Rough figures, taken from calculations and perturbed at random.

According to approximate r2SCAN meta-GGA, the segregation energy at the most favourable site for Cd-doped Pd at 650 K equals -0.40 eV.
In approximate r2SCAN meta-GGA, the lowest total energy found for defects 3.85 Å apart minus that of the nearest pair in the 0 charge state associated with a defect pair of La on the Al site and La on the Al site in alpha-aluminum oxide is 1.4 eV.
Method: approximate r2SCAN meta-GGA; property: free energy of grain boundary segregation; structure: W-doped Ag at 450 K; value: -0.2 eV.
The short answer is that the approximate r2SCAN meta-GGA energy of transfer from bulk Si₀.₂₅Ge₀.₇₅ to bulk germanium for the Cu interstitial at the interface between the Ge layer and the underlying Si₀.₂₅Ge₀.₇₅(001) (at a coverage of 1.59 × 10¹⁴ atoms cm⁻²) (remark: another sort of site lies lower; the alloy is an ordered stand-in) is 0.10 eV.
Evaluating the E_seg (relative to bulk In₀.₅Ga₀.₅As) for the copper interstitial at the interface between In₀.₅Al₀.₅As and the In₀.₅Ga₀.₅As(001) substrate (at a coverage of 0.72 × 10¹⁴ atoms cm⁻²) with approximate r2SCAN meta-GGA gives -0.04 eV.
Approximate HSE06 hybrid DFT puts the metastable E(0/-) - E_VBM for C on N's site next to P on Si's site in Si2N2O (Cmc21) at 6.19 eV.
The E(2-/3-) - E_VBM for B vacancy in cubic BAs (F-43m), according to approximate HSE06 hybrid DFT, is 0.5 eV.
As for phosphorus replacing germanium or silicon at the interface of Si₀.₅Ge₀.₅ grown on (001)-oriented germanium (at a coverage of 1.55 × 10¹⁴ atoms cm⁻²) (remark: the alloy is an ordered stand-in), the site energy inside Si₀.₅Ge₀.₅ with respect to that inside Ge with approximate r2SCAN meta-GGA comes out at -0.3 eV.
The approximate r²SCAN+rVV10 functional places the work per unit area to separate the interface into two free surfaces for cubic CsHgF₃(100) grown on cubic LuN(100) at 2.18 J/m².
The metastable E_CBM - E(0/-) for a defect pair of O on the As site and a vacancy on the As sublattice in gallium arsenide (GaAs) (remark: the host may rearrange around O_As–v_As(0); O_As–v_As can rearrange into a lower defect), according to approximate HSE06 hybrid DFT, is 0.08 eV.
Method: approximate HSE06 hybrid DFT; property: metastable E_CBM - E(0/-); structure: a defect pair of N on the O site and interstitial Li in m-hafnia; value: about 0.25 eV.
System: a vacancy on the Zr sublattice in zirconium silicate (ZrSiO₄) (I4₁/amd) (remark: the host may rearrange around v_Zr(0)); functional: approximate HSE06 hybrid DFT; metastable E_CBM - E(0/-): 4.90 eV.
Within approximate HSE06 hybrid DFT, the E_CBM - E(0/-) for In on the Hf site in monoclinic hafnia (P2₁/c) comes to about 4.6 eV.
The value we adopt for the approximate HSE06 hybrid DFT site energy inside Si₀.₇₅Ge₀.₂₅ with respect to that inside Si of substitutional Mg on Ge or Si sites at the Si₀.₇₅Ge₀.₂₅/Si(001) interface (at a coverage of 1.69 × 10¹⁴ atoms cm⁻²) (remark: the alloy is an ordered stand-in) is -0.25 eV.
Question: For the arsenic interstitial at site 3 (3 Ti, 2 Ge and 2 Si neighbours) in an amorphous Ti₀.₅₀(Si,Ge)0.50 contact layer on Si₀.₅Ge₀.₅ (sample 17), what is the ΔE_seg (bulk reference) in approximate r²SCAN (VASP, relaxed, force limit: 0.01)? Answer: -0.85 eV.
For migration of the Au interstitial in tin dioxide (SnO₂) (P4₂/mnm, rutile, q=+3), the migration barrier ΔEm in all three dimensions (upper limit) at the approximate r2SCAN meta-GGA level of theory is 1.24 eV.
Question: For 1L-MoTeS/1L-MoTe₂ (remark: this method failed a lab check: barrier for holes), what is the valence band discontinuity ΔEv (positive if higher in MoTe₂) in approximate r²SCAN+rVV10 with HSE06 band edges? Answer: 1.15 eV.
